Surrogate-model predictions

When niobium at the lanthanum position next to magnesium at the lanthanum position in hexagonal La₂O₃ (P3̄m1) is calculated with ML-estimated DFT-HSE06 (remark: shallow levels aren't counted), the (+2/+1) level relative to the valence band maximum is 0.58 eV. When F on C's site next to O on C's site in 4H-SiC (P63mc) is calculated with ML-estimated DFT-HSE06 (remark: shallow levels aren't counted), the (0/−1) level relative to the valence band maximum is 2.87 eV. When tungsten at the germanium position next to tin at the germanium position in alpha-quartz GeO₂ (P3₁21) is calculated with surrogate DFT-HSE06, the E_bind ((Sn_{Ge}–W_{Ge})⁺² formed from Sn_{Ge}⁰ + W_{Ge}⁺², isolated defects minus complex) is 0.13 eV. When a sulfur vacancy next to nitrogen at the sulfur position in 2H-MoS₂ (P6₃/mmc) is calculated with estimated DFT-HSE06 (remark: shallow levels aren't counted), the (0/−1) level relative to the valence band maximum is 0.62 eV. When Si on Al's site next to interstitial Li in alpha-Al2O3 (R-3c) is calculated with ML-estimated DFT-HSE06, the E_bind (EF at the CBM, isolated defects minus complex) is 1.66 eV. When tantalum at the beryllium position next to magnesium at the beryllium position in wurtzite BeO (P6₃mc) is calculated with ML-estimated DFT-HSE06, the E_bind (neutral defects, isolated defects minus complex) is 0.53 eV. When a sulfur substitutional next to a palladium substitutional in Si is calculated with estimated DFT-HSE06, the E_bind ((Pd_{Si}–S_{Si})⁺² formed from Pd_{Si}⁰ + S_{Si}⁺², isolated defects minus complex) is 1.24 eV. When potassium at an interstitial site next to a hafnium vacancy in monoclinic HfO₂ (P2₁/c) is calculated with ML-predicted DFT-HSE06, the E_bind ((V_{Hf}–Kᵢ)⁺¹ formed from V_{Hf}⁰ + Kᵢ⁺¹, isolated defects minus complex) is 2.06 eV. When Mo on In's site next to interstitial N in bixbyite In2O3 (Ia-3) is calculated with ML-predicted DFT-HSE06 (remark: shallow levels aren't counted), the (+2/+1) level's depth below the conduction band minimum is 0.53 eV. We ran ML-DFT-HSE06 on interstitial antimony diffusion in monoclinic O₂Zr (P2₁/c) (q=+3) and found that its migration barrier is 2.34 eV. We ran ML-predicted DFT-HSE06 on the gallium self-interstitial next to germanium at the gallium position in GaN (remark: shallow levels aren't counted) and found that its (+2/0) level relative to the valence band maximum is 2.9 eV. When sodium at the gallium position next to nitrogen at the oxygen position in GaInO₄Zn (P2/m) (chemically ordered alloy) is calculated with ML-estimated DFT-HSE06, the E_bind (EF at midgap, isolated defects minus complex) is 1.68 eV.